Neural-network predictions for known or invented materials (not simulated directly).

Compound & Space group & Theory & Estimated VBM–CBM gap [eV] \\
\hline
tetragonal NaMg2AlSe4 & P4mm, No. 99 & an ML model of an optimally tuned hybrid with spin-orbit coupling & 3.4 \\
TaH6C2O2Br3 & P-1 & ML-HSE & 3.7 \\
hexagonal Ti2PtN & P63/mmc, No. 194 & ML-HSE & 0.0 \\
monoclinic K5Ta3Al4SiGeAs8 & Cm, No. 8 & ML-HSE & 0.5 \\
orthorhombic Rb4LiPu3Ti2S10 & Pmm2, No. 25 & ML-HSE & 0.9 \\
trigonal Ba6Co3CuNi2N6 & P31m, No. 157 & ML-HSE & 0.1 \\
rhombohedral YZn(CN2)N & R3m, No. 160 & ML-HSE & 3.9 \\
orthorhombic Sr2BiF8 & Imm2, No. 44 & ML-HSE & 1.0 \\
SbAsFe & R-3m & ML-HSE & 0.0 \\
cubic LiMnTe2 & Fd-3m, No. 227 & ML-HSE & 0.0 \\
monoclinic Tl2B2S7 & C2/c, No. 15 & ML-HSE & 2.8 \\
rhombohedral Y3PSe2 & R3c, No. 161 & ML-HSE & 0.0 \\
hexagonal Li2MgSe2 & P63/mmc, No. 194 & ML-HSE & 3.4 \\
monoclinic Ca4Y2Si2O11 & C2, No. 5 & ML-PBE0 & 6.6 \\
monoclinic Al3GeCN3 & Pm, No. 6 & ML-HSE & 4.5 \\
monoclinic NaAcSiSe4 & P21/m, No. 11 & ML-HSE & 2.9 \\